Surrogate-model predictions for possibly hypothetical materials (not first-principles results).

- NH4RbF2 (#38): ML-DFT (r2SCAN) total (electronic + ionic) dielectric constant 5.85
- CdIn3Bi3Pb3S13 (#7): ML-r2SCAN and r2SCAN+rVV10 total (electronic + ionic) dielectric constant 45.4
- ZnScAlO4 (#63): ML-DFT (r2SCAN) total (electronic + ionic) dielectric constant 15.0
- CuAsO4 (#109): ML-r2SCAN, with HSE06's ε∞ total (electronic + ionic) dielectric constant 22.8
- Lu16Ti5Zn2O34 (#33): ML-DFT (r2SCAN) total (electronic + ionic) dielectric constant 16.8
- CsNa2PO4 (Pmn21): ML-DFT (r2SCAN) total (electronic + ionic) dielectric constant 6.33
- C12H7Cl3 (P-1): ML-DFT (r2SCAN) total (electronic + ionic) dielectric constant 3.83
- SrAc2O4 (P21/m): ML-r2SCANh total (electronic + ionic) dielectric constant 20.6